Estimates, from a fitted model

Table. ML-estimated static dielectric constant.
Ca0.9Ba0.1Ta2O6: 41.8
NdHfTaO6: 29.4
CeSnTaO6: 25.0
SrTe0.9W0.1O4: 10.3
BeFeSiO4(OH) (#14): 9.5
Ba5Eu8Sr4O21: 20.2
lutetium(III) selenide: 13.8
Mg2NiH12Br2O14: 5.5